glassy SnMgSiOx (Sn:Mg:Si = 47:37:16) / ML-r2SCAN+rVV10 (remark: a learned potential made the glass) / elastic modulus: 119 GPa
NbNaS6 (space group Cc), at 300 K / ML-DFT (r2SCAN) / lattice thermal conductivity without isotope scattering: 0.95 W/m-K
hexagonal NbN(10-11)/monoclinic Ba2ZnO3(010) interface / ML-r2SCAN+rVV10 with HSE06 band edges (remark: this method failed a lab check) / n-type Schottky barrier height: 0.88 eV
β-Al1.25In0.25Ga0.5O3/β-Ga1.75Al0.25O3 grown on β-Al0.5In0.5GaO3(010) / an ML model of a dielectric-dependent hybrid + spin-orbit coupling (remark: this method failed a lab check) / conduction band offset (second layer relative to the first layer): -0.51 eV
InCo6W (space group P63/mmc) / ML-DFT (r2SCAN) / bulk modulus B0: 181 GPa
C10H21NO3 (space group P21) / ML-r2SCAN+rVV10 / CBM effective mass: 4.4 m0
MgHg2S3 (space group Imm2), Rh on Mg's site, in the growth that favours it most / ML-r2SCAN+rVV10 with HSE06 band edges (remark: further charges may be stable) / formation energy ΔEf with the Fermi level at the center of the bandgap: 1.13 eV
WAs2Te2O10 (space group C2/c) / ML-r2SCAN+rVV10 / effective mass of holes: 2.63 m0
Be2Ni3Fe (space group P4/mmm) / ML-DFT (r2SCAN) / intraband plasma frequency: 5.75 eV
rhombohedral CaCN2(01-12) on cubic SnTe(110) / ML-r2SCAN+rVV10 (remark: this method failed a lab check) / W_sep: 0.36 J/m^2
WSeS (space group P-6m2), Br substituting for S / ML-hybrid DFT (HSE06) (remark: further charges may be stable) / donor level (0/1+) above Ev: 1.06 eV
Al4InS7 (space group Pmn21) / ML-r2SCAN+rVV10 / effective mass of holes: 9.8 m0
SnCoY (space group Pnma), Co_Sn + Sn_Co antisite pair, charge: 0 / ML-DFT (r2SCAN) / ΔE for site exchange of a nearby atom pair: 1.86 eV
In2Zr9Sc (space group P4/mmm) / ML-DFT (r2SCAN) / bulk modulus B0: 91 GPa
C12H12F3NO3S (space group P1) / ML-r2SCAN+rVV10 / CBM effective mass: 7.1 m0
Cr2HfN2 (space group Immm), (100) facet / ML-DFT (r2SCAN) / OH adsorption energy using the regularized-restored SCAN (r²SCAN) functional: -1.82 eV